A fitted model's guesses for possibly hypothetical materials (not calculations).

[ML-r²SCAN] YRhCuSi2 (I-4m2, #119): plasma frequency = 4.78 eV
[ML-r²SCAN] Y2Hf3Sb2AuN3 (P-3m1): plasma frequency = 3.50 eV
[ML-r²SCAN] NiPd4Zn3 (P4/mmm, #123): plasma frequency = 4.53 eV
[ML-r²SCAN] Fe5Al6 (Immm, #71): plasma frequency = 2.21 eV
[ML-r²SCAN] Y2PtCu2 (C2/m, #12): plasma frequency = 3.38 eV
[ML-r²SCAN] Mg18ZrIr4Rh4 (P42/nmc, #137): plasma frequency = 2.99 eV
[ML-r²SCAN] Er2V3Si4 (P41212, #92): plasma frequency = 1.38 eV
[ML-r²SCAN] Ta30In3Ga2Se20S20 (P-6m2, #187): plasma frequency = 1.60 eV
[ML-r²SCAN] Sr9Al4In21Ga2 (Pmm2, #25): plasma frequency = 3.23 eV
[ML-r²SCAN] SrCo5Si3 (Cmcm, #63): plasma frequency = 2.38 eV
[ML-r²SCAN] Hf2ZrCo3 (P4/mmm): plasma frequency = 4.19 eV
[ML-r²SCAN] Ti7VN8 (Fm-3m, #225): plasma frequency = 4.70 eV
[ML-r²SCAN] MoRu14Mn (Cmmm, #65): plasma frequency = 4.76 eV
[ML-r²SCAN] Ca2Y5Cu5Ag4Ir4 (P3m1): plasma frequency = 3.00 eV
[ML-r²SCAN] LiIr2B (P321, #150): plasma frequency = 4.38 eV
[ML-r²SCAN] PrVSi (I4/mmm, #139): plasma frequency = 2.04 eV